{"compound": "ZrNbIn6", "space_group": "P4/mmm", "method": "ML-r2SCAN meta-GGA", "plasma energy [eV]": 2.81}
{"compound": "monoclinic Sr6H16Cl2N2O3", "space_group": "P21, monoclinic", "method": "ML-r2SCAN and r2SCAN+rVV10", "static εr": 9.1}
{"compound": "Cs9Y2MgSc3O13", "space_group": "Pna21", "method": "ML-r2SCAN meta-GGA", "CBM effective mass [m_e]": 0.53}
{"compound": "rhombohedral BSrZn2", "space_group": "R3m, rhombohedral", "method": "ML-r2SCAN+rVV10", "bulk modulus K [GPa]": 59}
{"compound": "Fr2Sn2O3", "space_group": "P-421c", "method": "ML-r2SCAN meta-GGA", "bulk modulus K [GPa]": 19.8}
{"compound": "Zr2Ni deposited on diamond(111)", "method": "ML-r2SCAN with HSE06 band edges", "remark": "this method failed a lab check", "Schottky barrier height for electrons [eV]": 4.07}
{"compound": "trigonal Zr4SeS7", "space_group": "P3m1, trigonal", "system": "temperature: 300", "method": "ML-r2SCAN meta-GGA", "κL (avg., isotopically pure, 300 K, r2SCAN-BTE) [W/m·K]": 6.8}
{"compound": "triclinic Na2Zn(NH2)4", "space_group": "P-1, triclinic", "system": "(110)-oriented surface", "method": "ML-r2SCAN+rVV10", "IP [eV]": 4.23}
{"compound": "orthorhombic Mg2ZnSeS2", "space_group": "Cmc21, orthorhombic", "method": "ML-r2SCAN+rVV10", "remark": "without LO-TO splitting", "highest Γ-point phonon frequency [cm^-1]": 352}
{"compound": "cubic Sc15Pt16Pd17", "space_group": "F-43m, cubic", "method": "ML-r2SCAN meta-GGA", "E_f [eV atom⁻¹]": -1.03}
{"compound": "C(111) (diamond type)/V(110) interface", "method": "ML-r2SCAN+rVV10 with HSE06 band edges", "Schottky barrier height for electrons [eV]": 3.98}
{"compound": "monolayer ZrS2 on AuAl2(111)", "method": "ML-r2SCAN+rVV10 with HSE06 band edges", "remark": "this method failed a lab check", "Schottky barrier height for electrons [eV]": 0.36}
{"compound": "orthorhombic NaLaSn2O6", "space_group": "Pmn21, orthorhombic", "method": "ML-r2SCANh", "static εr": 17.4}
{"compound": "Pb0.5Ba0.5SnO3/KNb0.25Ta0.75O3 heterostructure (substrate: SrTiO3(001))", "method": "an ML model of a dielectric-dependent hybrid + spin-orbit coupling", "remark": "this method failed a lab check", "VBO (Ba0.5Pb0.5SnO3 − KTa0.75Nb0.25O3) [eV]": 0.47}
{"compound": "Pt2Sn3 deposited on Si(111)", "method": "ML-r2SCAN with HSE06 band edges", "remark": "this method failed a lab check", "Schottky barrier height for electrons [eV]": 0.72}
{"compound": "tetragonal MnCo2AuN", "space_group": "P4/mmm, tetragonal", "method": "ML-r2SCAN meta-GGA", "E_f [eV atom⁻¹]": -0.16}
{"compound": "trigonal BaAlCaO6", "space_group": "P-3, trigonal", "system": "300 K", "method": "ML-r2SCAN+U", "lattice thermal conductivity κl in the absence of isotopic disorder [W/m·K]": 3.05}
{"compound": "hexagonal elemental tantalum (Ta)", "space_group": "P63/mmc, hexagonal", "system": "dilute limit of Ca doping", "method": "ML-r2SCAN meta-GGA", "heat of solution with respect to the pure elemental solute [eV]": 2.81}
{"compound": "amorphous Si0.47Se0.53", "method": "ML-r2SCAN+D3", "remark": "a learned potential made the glass", "estimated electronic band gap ignoring tail states [eV]": 2.01}
{"compound": "amorphous S38Ag17Ge10Te35", "method": "ML-r2SCAN with HSE06's shift", "remark": "a learned potential made the glass; this method failed a lab check", "estimated optical band gap (Tauc) [eV]": 0.64}
{"compound": "amorphous Ta0.36Ti0.32La0.17Ba0.15O1.94", "method": "ML-r2SCAN+rVV10", "remark": "a learned potential made the glass", "energy of formation from the elements [eV atom⁻¹]": -3.34}
{"compound": "orthorhombic Cs4Sr8Sb6P5Au7", "space_group": "Cmcm, orthorhombic", "method": "ML-r2SCAN and r2SCAN+rVV10", "ε∞": 9.9}
{"compound": "Lu2MgTaO5N", "space_group": "Pc", "method": "ML-r2SCAN meta-GGA", "estimated electronic band gap [eV]": 3.94}
{"compound": "orthorhombic La4RuPt3", "space_group": "Pmm2, orthorhombic", "method": "ML-r2SCAN meta-GGA", "G [GPa]": 22.1}